Provenance: each value below was estimated by a machine-learned model emulating the named method, and none was calculated or measured. Some random noise has been added.

Modelling an interstitial gold atom at the junction of amorphous Ti₀.₈B₀.₂O₁.₆₃N₀.₁₈ and SiGe(001) (remark: an idealized interface; a learned potential made the glass) with ML-r²SCAN, one finds that the interfacial dopant segregation energy is about -0.6 eV.
ML-r²SCAN | the W_i defect at the interface of Ge(111) with an overlayer of TiC (remark: an idealized interface) | dopant segregation energy (positive if the dopant prefers the semiconductor interior to every interface site) | -3.4 eV
The interfacial segregation energy obtained with ML-r²SCAN for a single nitrogen atom replacing Si at the interface between La (fcc) and SiGe(001) (remark: an idealized interface) is -3.39 eV.
According to ML-r²SCAN, the segregation energy (energy change on moving the dopant from inside the semiconductor to its most stable interface site) for the sodium interstitial at the junction of WP₂ and Si(111) (remark: an idealized interface) equals -1.93 eV.
The segregation energy (energy change on moving the dopant from inside the semiconductor to its most stable interface site) that ML-r²SCAN assigns to one aluminum atom in an interstitial position at the junction of amorphous Ta₀.₉Nb₀.₁O₂.₅ and Si(001) (remark: an idealized interface; a learned potential made the glass) is -4.00 eV.
We consider the ZrZn/Ge(110) heterointerface hosting one scandium atom in an interstitial position (remark: an idealized interface), for which the ML-r²SCAN dopant segregation energy is about -1.96 eV.
Estimated interface segregation energy (lowest-energy interface site minus semiconductor bulk site) for an interface between amorphous HfSiO₄ and Si(001) containing interstitial iron (remark: an idealized interface; a learned potential made the glass) (ML-r²SCAN): 0.07 eV.
